Estimates, from a fitted model

Columns: ML-estimated melting temperature T_m [K]; ML-estimated bulk modulus [GPa]; ML-estimated Debye temperature [kelvin]; ML-estimated volume per atom V₀ [Å³ per atom]
Mg2Mn = 1108, 53, 388, 18.88
MnSbDy (space group F-43m) = 1666, 67, 245, 22.7
KBrO2 = 580, 20.4, 202, 19.42
Tb3Ge2Br8Cl9 = 611, 16.3, 149, 31.0
Mn3CdI8 = 810, 18.6, 128, 35.1
RbNa2Ge (space group Pmmn) = 728, 14.4, 181, 34.4
NiBiGaB2O7 (space group Cmm2) = 1420, 144, 484, 10.29
SeBr6 = 352, 9.6, 119, 33.4